Surrogate-model predictions

Q: What does surrogate HSE give for P_{S}-Ni_{i} in tungstenite (WS2) in P63/mmc, #194?
A: The pairing energy (energy cost of separating the pair) for P_{S} (q = -1) + Ni_{i} (q = 0) → (P_{S}-Ni_{i}) (q = -1) is 0.25 eV.

Q: What does ML-predicted HSE give for Cu_{Hf}-N_{O} in orthorhombic HfO2 in Pca21, #29?
A: The pairing energy (energy cost of separating the pair) for neutral pair from neutral constituents is 3.37 eV.

Q: What does ML-HSE give for Hf migration by the interstitial mechanism in Al2O3 in C2/m (θ-phase, charge 0)?
A: The migration barrier is 1.14 eV.

Task: estimate the ML-predicted HSE result for C_{N}-F_{i} in wurtzite GaN.
Answer: pairing energy (energy cost of separating the pair) for neutral pair from neutral constituents 1.78 eV

Q: What does estimated HSE give for Zr on Si's site next to interstitial H in β-Si3N4 in P63/m (remark: shallow levels aren't counted)?
A: The E(+/-) - E_VBM is 3.01 eV.

Task: estimate the ML-estimated HSE result for As_{Ga}-Be_{Ga} in zinc-blende GaAs.
Answer: pairing energy (energy cost of separating the pair) for As_{Ga} (q = 0) + Be_{Ga} (q = -1) → (As_{Ga}-Be_{Ga}) (q = -1) 0.07 eV

Q: What does ML-estimated r²SCAN give for Au_{i} migration in tetragonal ZrO2 (q = +3)?
A: The migration barrier is 2.19 eV.

Task: estimate the ML-predicted HSE result for a P substitutional on Si adjacent to a vanadium interstitial in 3C-SiC in F-43m, #216.
Answer: pairing energy (energy cost of separating the pair) for p-type limit, EF = Ev -1.41 eV